# A fitted model's guesses

MnV/a-ZrO2 stack; ML-r2SCAN meta-GGA (remark: a learned potential made the glass; this method failed a lab check); EWF 4.05 eV
monoclinic Ni3Te3PdRuS16 (space group P2/c), (010)-oriented surface; ML-r2SCAN meta-GGA; ionization potential (IP) 5.17 eV
tetragonal UMnP3WO15 (space group P-42m); ML-r²SCAN+U; hole effective mass m_p* 5.5 m₀
Zr3In on amorphous ZrO2 with 2 O/nm² between them; ML-r2SCAN meta-GGA (remark: a learned potential made the glass; this method failed a lab check); EWF 3.61 eV